Properties predicted by machine learning for possibly hypothetical materials (not calculations):

Q: What does ML-r2SCAN give for FeCoSb2 (P4/mmm)?
A: The energy of formation is 0.2 eV per atom.

Q: What does ML-HSE06 give for Bi6TeO12 (R-3)?
A: The predicted band gap is 3.5 eV.

Q: What does ML-r²SCAN+rVV10 give for the (101) NaTlTe2 surface (I4/mcm)?
A: The ionization potential is 4.9 eV.

Task: estimate the ML-r2SCAN result for NiB/AlGaSb2(001).
Answer: interface energy 0.6 J/m²

Task: estimate the ML-r2SCAN result for Rb18Ti4O17 (P-1).
Answer: energy of formation -2.1 eV per atom

Task: estimate the ML-r²SCAN+rVV10 result for non-crystalline Si–H (91 at.% Si and 9 at.% H, ρ = 2.391 g/cm³) (remark: a learned potential made the glass).
Answer: formation energy 0.3 eV/atom

Q: What does ML-r²SCAN with HSE06 band edges give for the Sb_Ge defect in La3CuGeS7 (P6_3) (growth conditions most conducive to defect formation) (remark: further charges may be stable)?
A: The formation energy with Fermi level in mid gap is 0.6 eV.

Task: estimate the ML-r²SCAN+rVV10 result for Ba3Ga3N5 (C2/c).
Answer: bulk modulus 88 GPa